Approximate values: calculated results with some random noise added.

In the case of a vertical LaOCl/CdCl$_2$ heterostructure of monolayers, the conduction-band offset (top layer minus the bottom layer) from approximate r2SCAN+rVV10 with HSE06 band edges is 1.4 eV.
[approximate r2SCAN+rVV10 with HSE06 band edges] The p-type barrier height for Pm-3m LiTl(110) on Pnma LaScO3(001) (remark: this method failed a lab check: a barrier's change between two metals on one substrate) is 3.5 eV.
Evaluating the impurity segregation energy (interface minus bulk In$_{0.5}$Al$_{0.5}$P) for In$_{0.5}$Al$_{0.5}$P on (001) In$_{0.5}$Ga$_{0.5}$P with Bi substitution for P at the interface (0.78×10¹⁴ per cm²) with approximate r²SCAN gives -0.25 eV.
Evaluating the conduction-band offset (film minus the substrate) for P63/mmc BN(0001) on R-3m AgInO2(01-12) with approximate r2SCAN+rVV10 with HSE06 band edges gives 3.8 eV.
Method: approximate HSE; property: transition level ε(3-/-) measured down from the CBM; structure: an interstitial F atom next to substitutional Mg on the Hf site in m-HfO$_2$ (remark: Mg_Hf–F_i(-1) can rearrange into a lower defect; Mg_Hf–F_i can rearrange into a lower defect); value: 3.08 eV.
With exchange and correlation described by approximate r2SCAN+rVV10 with HSE06 band edges, the valence-band offset (film minus the substrate) for the orthorhombic BaAu$_2$P$_4$(001)/cubic GaN(110) heterointerface is 2.2 eV.
